SrMgIn6 (No. 38) was studied in ML-r2SCAN meta-GGA, where its optical dielectric constant (real part, 633 nm) equals -24.
Y2PtSn3 (No. 69) was studied in ML-r2SCAN meta-GGA, where its optical dielectric constant (real part, 633 nm) equals 2.
SrCu3P3N (No. 111) was studied in ML-r2SCAN meta-GGA, where its optical dielectric constant (real part, 633 nm) equals 5.
Within ML-r2SCAN meta-GGA, Fe2Sb6Pd3 (I4mm) is found to have an optical dielectric constant (real part, 633 nm) of -5.
Within ML-r2SCAN meta-GGA, CuGaSi2 (Imm2) is found to have an optical dielectric constant (real part, 633 nm) of 12.
Within ML-r2SCAN meta-GGA, WZn2 (No. 227) is found to have an optical dielectric constant (real part, 633 nm) of 9.
BaCa (Pnma) was studied in ML-r2SCAN meta-GGA, where its optical dielectric constant (real part, 633 nm) equals -7.
Within ML-r2SCAN meta-GGA, Sr2HfNbO6 (No. 14) is found to have an optical dielectric constant (real part, 633 nm) of 2.
Within ML-r2SCAN meta-GGA, EuPtSi (P213) is found to have an optical dielectric constant (real part, 633 nm) of 4.
Within ML-r2SCAN meta-GGA, CaNi3Ti (Cmcm) is found to have an optical dielectric constant (real part, 633 nm) of 0.
Zn17Ga2Cu2Ag19Sn3 (P-3) was studied in ML-r2SCAN meta-GGA, where its optical dielectric constant (real part, 633 nm) equals -21.
Within ML-r2SCAN meta-GGA, Fe4Al3 (No. 1) is found to have an optical dielectric constant (real part, 633 nm) of 0.